{"formula": "a-ZrO2–Sr3Co interface, with 7 interfacial O atoms per nm²", "xc": "ML-r2SCAN", "remark": "a learned potential made the glass; this method failed a lab check", "EWF [eV]": 3.5}
{"formula": "a-HfO2–crystalline NbZrC2 interface", "xc": "ML-r2SCAN", "remark": "a learned potential made the glass; this method failed a lab check", "EWF [eV]": 4.0}
{"formula": "a-SiO2–Co3Tc interface", "xc": "ML-r2SCAN", "remark": "a learned potential made the glass; this method failed a lab check", "EWF [eV]": 4.3}
{"formula": "a-Al2O3–WTa interface", "xc": "ML-r2SCAN", "remark": "a learned potential made the glass; this method failed a lab check", "EWF [eV]": 3.9}